C3H3BeNaO6 (P213)
functional: ML-r2SCAN+U+rVV10 and HSE06
high-frequency relative permittivity: 2.16

CeSr6O8 (Aem2)
functional: ML-r²SCAN
high-frequency relative permittivity: 3.59

Zn2GeCN4 (I-4)
functional: ML-r²SCAN
high-frequency relative permittivity: 4.88

Ca3Ba3Li2K4H18 (C2/m)
functional: ML-r²SCAN
clamped-ion permittivity ε_∞ computed with the r2SCAN functional: 3.33

MgZnNi3O8 (R-3m)
functional: ML-r2SCAN+U and PBEsol+U
high-frequency relative permittivity: 8.4

C14H14O2S2 (Cmc21)
functional: ML-HSE06
high-frequency relative permittivity: 2.97

ZrBa2SeO6 (P2221)
functional: ML-HSE06
high-frequency relative permittivity: 4.25

CaInTi(PO4)3 (Cc)
functional: ML-HSE06
high-frequency relative permittivity: 3.00

MgZnZrO4 (Imma)
functional: ML-r2SCANh
high-frequency relative permittivity: 3.68

BaTeS3 (Pnma)
functional: ML-HSE06, on the structure from r2SCAN+rVV10
electronic contribution to the relative permittivity at the HSE06 level: 5.69

Ta2Zr4O13 (Ima2)
functional: ML-HSE06, on the structure from r2SCANh
electronic contribution to the relative permittivity at the HSE06 level: 4.75

BaNi3(CO3)4 (R-3)
functional: ML-r²SCAN
high-frequency relative permittivity: 3.32